| Compound | Symmetry | Case | Method | Ionization potential (IP) [eV] |
|---|---|---|---|---|
| Ca2Sn | Pnma | (100) surface, from the bulk band edges | ML-DFT (r2SCAN) | 2.39 |
| (0 0 1)-oriented NaInSb4 surface | Pnma | from the bulk band edges | ML-hybrid DFT (HSE06) | 4.17 |
| (11-21)-oriented tellurium disulfide surface | P-62m | from the bulk band edges | ML-hybrid DFT (HSE06) | 5.51 |
| (3 1 0)-oriented aluminium sulfide surface | I4132 | from the bulk band edges | ML-DFT (r2SCAN) | 6.53 |
| KAlTe2 | I-42d | (110) surface, from the bulk band edges | ML-DFT (r2SCAN) | 4.96 |
| (0 0 1)-oriented CuAuS4 surface | P21/m | from the bulk band edges | ML-hybrid DFT (HSE06) | 5.49 |
| (1 0 0)-oriented C16H12N2S2 surface | P4/nbm | from the bulk band edges | ML-hybrid DFT (HSE06) | 5.51 |
| (1 1 0)-oriented potassium fluorotitanate surface | P42/mnm | from the bulk band edges | ML-hybrid DFT (HSE06) | 10.03 |